At the ML-DFT-r2SCAN level, Sc4CoZn3 (space group P4/nmm) shows an E_form (SOC) of -0.39 eV atom⁻¹. At the ML-DFT-r2SCAN level, LaYNi2Si2 (space group P-3m1) shows a vF,rms of 3.95 ×10⁵ m/s.